Within ML-r²SCAN+rVV10 with HSE06 band edges, the PdBi2/ML MoSSe (S side down) junction (remark: this method failed a lab check) is found to have a Schottky barrier to the conduction band of 0.2 eV.